{"formula": "Al2In12Cu4Sn", "sg": "No. 146", "xc": "ML-r2SCAN", "interband ε2 at 1 eV": 85}
{"formula": "Ba2RhIn3Bi4", "sg": "P-6m2", "xc": "ML-r2SCAN", "interband ε2 at 1 eV": 25.9}